Predictions of a model fitted to DFT for materials that may not exist (not simulated directly)

magnesium silver antimonide Mg5Ag2Sb4 (Cmm2), (221) surface by ML-DFT-r2SCAN → E_vac − E_VBM 4.47 eV
thallium chromium oxide Tl6CrO12 (R-3), (0001) surface by ML-r2SCAN+rVV10 → E_vac − E_VBM 6.99 eV
yttrium copper scandium sulfide YCu3Sc2S6 (Pnma), (100) surface by ML-DFT-r2SCAN → E_vac − E_VBM 5.47 eV
(001) Ba2Dy(BO3)2Cl surface (P21/m) by ML-r2SCAN+rVV10 (remark: 4f levels left out) → E_vac − E_VBM 5.15 eV
RbBiNb4O12 (R3), (11-20) surface by ML-DFT-r2SCAN → E_vac − E_VBM 7.08 eV
potassium lithium selenide KLiSe (P4/nmm), (001) surface by ML-r2SCAN+rVV10 → E_vac − E_VBM 2.94 eV
(01-1) GdCuAu2CO8 surface (P-1) by ML-DFT-r2SCAN → E_vac − E_VBM 6.57 eV
rubidium lithium niobium telluride Rb2LiNbTe4 (Fddd), (001) surface by ML-r2SCAN+rVV10 → E_vac − E_VBM 4.74 eV
(211) Ba12LaFeNi11O37 surface (P222) by ML-r2SCAN+U+rVV10 → E_vac − E_VBM 4.74 eV
(101) ordered KTe0.5Se0.5 surface (Pnma) by ML-r2SCAN+D4 → E_vac − E_VBM 3.48 eV
(30-1) ordered Mg0.5Zn0.5Te0.25Se0.75 surface (C2) by ML-r2SCAN+rVV10 → E_vac − E_VBM 6.06 eV
KNd3Ag2O6 (P21/c), (11-1) surface by ML-DFT-r2SCAN (remark: 4f levels left out) → E_vac − E_VBM 4.35 eV